Rough figures, taken from calculations and perturbed at random

According to approximate HSE06, a H interstitial defect paired with a substitutional P impurity at the Te site in ZnTe (#216) has an association energy (> 0 is attractive) for n-type limit, EF = Ec of -0.41 eV.